Output of a DFT surrogate for materials that may not exist.

[ML-r²SCAN with hybrid band edges] 3C-SiC–amorphous Ti₀.₆Sc₀.₄O₁.₈ interface (remark: a learned potential made the glass; this method failed a lab check): electron barrier = 1.18 eV
[ML-r²SCAN with hybrid band edges] GaAs–amorphous Y₀.₇Ba₀.₃O₀.₈₂N₀.₃₅ interface (remark: a learned potential made the glass; this method failed a lab check): electron barrier = 0.85 eV
[ML-r²SCAN+rVV10 with HSE06 band edges] Fe (110)/1L-ZrSe₂ (remark: this method failed a lab check): electron barrier = 0.31 eV
[ML-DFT (r2SCAN)] Zr₂CdO₂ (P4mm, no. 99): plasma frequency = 3.60 eV
[ML-r²SCANh] MoInAuS₄ (P2₁, no. 4): electronic permittivity = 7.68
[ML-r²SCAN+rVV10 with HSE06 band edges] ZnF₂ (100) (rutile structure) covered by Mo (110): electron barrier = 1.54 eV
[ML-HSE06+SOC] InAs₀.₆₈₇₅P₀.₃₁₂₅–In₀.₅Al₀.₅As₀.₆₂₅Sb₀.₃₇₅ heterointerface, strained to GaSb (001) (remark: this method failed a lab check): hole barrier from the first layer into the second = -0.16 eV
[ML-r²SCAN+rVV10] Ag₂Li₃K₃Br₈ (Pmna, no. 53): hole mass = 2.95 m_e
[ML-r²SCAN with HSE06 band edges] BaSi6 on Ga2AsP(110) (remark: this method failed a lab check): electron barrier = 1.15 eV
[ML-r²SCAN+rVV10] film of AlPO₄ (101̄0) on NbFeSb (110) (remark: this method failed a lab check): work of separation = 1.06 J/m²
[ML-DFT (r2SCAN)] GaSrNaO₃ (Pca2₁, no. 29): mean lattice thermal conductivity with one isotope of each element at 300 K by the Boltzmann equation in r2SCAN = 2.33 W/(m K)
[ML-r²SCAN+rVV10] ZnWO4 (P2/c), (010) surface: ionization energy = 7.49 eV